Machine-learning estimates, not calculations

Within ML-predicted r2SCAN+rVV10, P6/mmm ScB2(10-11) on Fm-3m NbN(100) is found to have an interface separation energy of 2.3 J m-2.